Approximate values: calculated results with some random noise added.

Entry for the Sn–Ga complex (Sn_{Si}–Ga_{Si}) in Si: approximate r2SCAN meta-GGA energy of the lowest-lying structure found with net charge -1 and pair distance 3.85 Å, referenced to the closest pair = about 0.1 eV.
For reference, the approximate r2SCAN (Ansatz, on VASP's structure) bulk-to-site segregation energy for the Sb-for-Si substitution at plane 4, site 1 (4-fold coordinated by Si) in a-Mo₀.₃₃Si₀.₆₇-on-Si contact sample 2 is about -0.76 eV.
The table lists the approximate r2SCAN+rVV10 separation work for F-43m CdTe(110) on Pa-3 SrN2O6(110) as about 0.52 J/m2.
The approximate HSE06 + SOC number for the conduction band offset Ec(In₀.₅₆₂₅Ga₀.₄₃₇₅As₀.₉₃₇₅Sb₀.₀₆₂₅) − Ec(Al₀.₇₅Ga₀.₂₅As₀.₂₅Sb₀.₇₅) of the Al₀.₇₅Ga₀.₂₅As₀.₂₅Sb₀.₇₅/In₀.₅₆₂₅Ga₀.₄₃₇₅As₀.₉₃₇₅Sb₀.₀₆₂₅ heterojunction (substrate: InAs₀.₈₁₂₅P₀.₁₈₇₅(110)) is -1.67 eV.
The approximate HSE06 (Ansatz, unrelaxed) functional places the electron barrier height shift for B for Si in plane 3 (site 2, with 4 Si as neighbours) at a contact of amorphous Ti0.50Si0.50 on Si, sample 22 at about 0.8 eV.
The E_mig for 3D diffusion obtained with approximate r2SCAN meta-GGA for Ruᵢ diffusion in zinc-blende ZnS (q=0, unpaired electrons: 2) is 0.9 eV.
As for In in a void of the film (site 2, with 2 Ti and 7 Si as neighbours) at a contact of amorphous Ti0.50Si0.50 on Si, sample 10, the electron barrier height shift with approximate r2SCAN (VASP, relaxed, spin orbit: False) comes out at about 0.01 eV.
For the Zn(0001)–LiNbO₃(11−20) interface, the n-SBH at the approximate r2SCAN+rVV10 with HSE06 band edges level of theory is about 0.57 eV.
At the approximate r2SCAN meta-GGA level, the valence band offset Ev(Ge) − Ev(Si₀.₂₅Ge₀.₇₅) for the interface of Ge on Si0.25Ge0.75(001) (remark: the alloy is an ordered stand-in) is 0.17 eV.
Result for Ga in place of Ge or Si at the interface of Si0.75Ge0.25 on Si(110) (1.19×10¹⁴ per cm²) (remark: the alloy is an ordered stand-in), approximate HSE06 hybrid DFT level, relative solute energy in bulk Si₀.₇₅Ge₀.₂₅ (solute in bulk Si taken as zero): about -0.25 eV.
System: Ga on Zn's site next to a vacancy of O in wurtzite ZnO (P63mc); functional: approximate HSE06 hybrid DFT; metastable (2+/3+) triple donor level above the valence band: 1.74 eV.
Evaluating the energy change on moving the impurity from the main interface site to the Si site in the first atomic layer of Si₀.₇₅Ge₀.₂₅ for Tl in place of Ge or Si at the interface of Si0.75Ge0.25 on Si(001) (1.69×10¹⁴ per cm²) (remark: the alloy is an ordered stand-in) with approximate HSE06 hybrid DFT gives 0.09 eV.
The table lists the approximate r2SCAN+rVV10 with HSE06 band edges valence band offset Ev(WSi₂N₄) − Ev(WSeTe) for monolayer WSeTe stacked on monolayer WSi₂N₄ (remark: this method failed a lab check: barrier for holes) as about -1.38 eV.
Approximate r2SCAN meta-GGA puts the valence band offset Ev(In₀.₂₅Ga₀.₇₅As) − Ev(GaAs) for the In₀.₂₅Ga₀.₇₅As-on-GaAs(001) heterointerface at 0.2 eV.
The approximate HSE06 + SOC prediction for the valence band offset Ev(GaAs) − Ev(Zn₀.₈₇₅Mg₀.₁₂₅Se) of the GaAs/Mg₀.₁₂₅Zn₀.₈₇₅Se heterojunction (substrate: GaAs(110)) is 0.90 eV.
The approximate r2SCAN meta-GGA value of the E_seg (from bulk Ge) for substitutional Bi on Ge or Si sites at the Ge/Si₀.₂₅Ge₀.₇₅(001) interface (1.59·10¹⁴ at./cm²) (remark: the alloy is an ordered stand-in) is about -0.04 eV.
We report the approximate HSE06 hybrid DFT Eb (isolated defects minus complex) for neutral defects for the Cl–C complex (Cl_{O}–C_{Al}) in alpha-Al₂O₃ (R-3c) (remark: C_Al–Cl_O can rearrange into a lower defect) as about 4.3 eV.
